Surrogate-model predictions for real and hypothetical materials:

ML-DFT-HSE06 predicts that RbUI$_4$Cl$_2$ (C2) has an estimated E$_{gap}$ of 1.9 eV.
ML-DFT-HSE06 predicts that PbMnO$_3$ (lead manganese oxide) (P2/c) has an estimated E$_{gap}$ of 1.7 eV.
ML-DFT-HSE06 predicts that PbSn$_3$O$_4$ (lead tin oxide) (R3m) has an estimated E$_{gap}$ of 1.8 eV.
ML-DFT-HSE06 predicts that Tl$_3$Zn$_2$Ta$_3$O$_{14}$ (thallium zinc tantalum oxide) (P$\bar{6}$2c) has an estimated E$_{gap}$ of 1.8 eV.
ML-HSE06+D3 predicts that In2CrO4 (C2/m) has an estimated E$_{gap}$ of 1.3 eV.
ML-DFT-HSE06 predicts that BaLa2S2F4 (I4/mmm) has an estimated E$_{gap}$ of 2.8 eV.
ML-DFT-HSE06 gives MgIn2S4 (P-42m) an estimated E$_{gap}$ of 2.8 eV.
ML-DFT-HSE06 predicts that HgTb$_4$Te$_3$ (mercury terbium telluride) (P2$_1$/m) (remark: 4f levels left out) has an estimated E$_{gap}$ of 0.0 eV.